Estimates only: a machine-learned model predicted what each named method would give, and no value below is a calculation or measurement. Some random noise has been added.

The binding energy of the complex (positive = bound) for neutral pair from neutral constituents obtained with ML-hybrid DFT (HSE06) for Zn on Si's site next to interstitial Ag in diamond cubic Si (Fd-3m) is 1.90 eV.
Density functional theory with ML-hybrid DFT (HSE06) puts the binding energy of the added interstitial for one Ta atom in an interstitial position held at a dopant-vacancy complex of composition Mg4V in diamond cubic Si (Fd-3m, #227) (remark: all defects neutral) at 2.40 eV.
The ML-hybrid DFT (HSE06) prediction for the E_bind (neutral defects, energy cost of separating the pair) of Al on Ge's site next to H on Ge's site in zinc-blende SiGe (F-43m, an ordered alloy) is about 0.8 eV.
In this work, the stepwise interstitial binding energy for the complex formed when the Fe_i defect joins the vacancy-centred Te3V cluster in Si (remark: all defects neutral) at the ML-hybrid DFT (HSE06) level is 0.5 eV.
